| Formula | Symmetry | System | Functional | Remark | Result |
|---|---|---|---|---|---|
| GaInCu2S4 | I-4 | Cu-on-In antisite defect | ML-r²SCAN with HSE06 band edges | further charges may be stable | (0/1-) charge transition level above the VBM 0.70 eV |
| a-Ti-Nb-O (cation ratio Ti:Nb = 84:16) | - | - | ML-r²SCAN with HSE06's shift | a learned potential made the glass; this method failed a lab check | predicted E_g (Tauc) 4.01 eV |
| AlN | P42/mnm | Eu on Al's site, in the growth that favours it most | ML-r²SCAN with HSE06 band edges | further charges may be stable | midgap formation energy 2.53 eV |
| a-SiLaZrON (18.9 at.% Si, 11.7 at.% La, 7.2 at.% Zr, 46.6 at.% O and 15.5 at.% N) | - | - | ML-r²SCAN+rVV10 | a learned potential made the glass | volumetric mass density 4.58 g/cm3 |
| CuIrNi14 | Amm2 | - | ML-r²SCAN | - | enthalpy of formation 0.04 eV per atom |
| CrCa3N3 | Cmcm | - | ML-r²SCAN | - | enthalpy of formation -1.09 eV per atom |
| Rh2Ti3Si3 | Cmcm | - | ML-r²SCAN | - | enthalpy of formation -0.90 eV per atom |
| largely disordered HfRh–amorphous HfSiO4 interface | - | - | ML-r²SCAN | a learned potential made the glass | rigid work of separation 3.02 J/m2 |
| amorphous Si36Sr28Mg21Ta15 oxide | - | - | ML-r²SCAN | a learned potential made the glass | predicted band gap (tail states included) 4.22 eV |
| InRb2As3SeO13 | C2 | - | ML-HSE | - | ε_∞ 2.75 |
| crystalline Cu3Ag–amorphous ZrO2 interface | - | - | ML-r²SCAN | a learned potential made the glass; this method failed a lab check | eWF 4.14 eV |
| LiBSi2As4 | Pmn21 | - | ML-r²SCAN | - | bulk elastic modulus 74 GPa |
| RbSbS2 | Cc | - | ML-r²SCAN+rVV10 | - | predicted energy band gap 2.14 eV |
| Ni3ZnO4 | Ama2 | - | ML-PBEsol+U | - | static dielectric constant κ 12.7 |
| BiP2O6F | P-1 | - | ML-r²SCAN+rVV10 | without LO-TO splitting | ω_max(Γ) 1240 cm⁻¹ |
| CsReO4 | Pnma | (110) surface | ML-r²SCAN+rVV10 | - | surface formation energy 0.26 J/m2 |
| CaB4S7 | Pmn21 | Na on Ca's site | ML-r²SCAN with HSE06 band edges | further charges may be stable | (0/1-) charge transition level above the VBM 0.58 eV |
| AlTaO4 | C2/m | O vacancy | ML-r²SCAN with HSE06 band edges | further charges may be stable | (0/1-) charge transition level above the VBM 5.13 eV |
| crystalline Hf3NbN4–amorphous HfSiO4 interface, interfacial oxygen 2 nm⁻² | - | - | ML-r²SCAN | a learned potential made the glass | rigid work of separation 3.14 J/m2 |
| Zn3HgAs4P4 | Pna21 | temperature: 300 | ML-r²SCAN | - | κ_L (avg., isotopically pure, 300 K, r2SCAN-BTE) 2.60 W m⁻¹ K⁻¹ |
| tetragonal GeO2(100) with a tetragonal NaMgAs(001) overlayer | - | - | ML-r²SCAN+rVV10 with HSE06 band edges | - | barrier height for holes going from the film to the substrate 3.87 eV |
| amorphous Si85Al15 oxynitride with 28% N | - | - | ML-r²SCAN+rVV10 | a learned potential made the glass | formation energy per atom (E_form) -2.37 eV per atom |
| Al4GaAs5 | I-4 | - | ML-HSE | - | predicted energy band gap 2.13 eV |
| CuPtMn2 | Pnnm | - | ML-r²SCAN | - | bulk elastic modulus 143 GPa |
| ReZrKN4 | Pna21 | (010) facet | ML-r²SCAN+rVV10 | - | surface formation energy 0.65 J/m2 |
| NiLa2Ca | Cmcm | (021) facet | ML-RPBE | - | H adsorption energy (RPBE) -0.70 eV |
| a-SiO2/a-HfO2 heterostructure with a ternary oxide interlayer of 75 cation% B and 25 cation% Hg | - | - | ML-r²SCAN | a learned potential made the glass; this method failed a lab check; the HfO2 is largely crystalline | threshold voltage shift ΔV_th -0.569 V |
| HfPr3Sb5 | P63/mcm | - | ML-r²SCAN | - | plasma energy ħω_p 3.30 eV |
| PtCaF6 | C2/m | - | ML-r²SCAN | - | enthalpy of formation -2.57 eV per atom |
| Cs4CaNi3F12 | R-3m | - | ML-r²SCAN+U | - | predicted energy band gap 5.20 eV |
| Au2Ag2Ga3 | C2/m | - | ML-r²SCAN | - | plasma energy ħω_p 6.40 eV |
| Sn4BiS7 | Cm | - | ML-r²SCAN+rVV10 | - | predicted energy band gap 0.00 eV |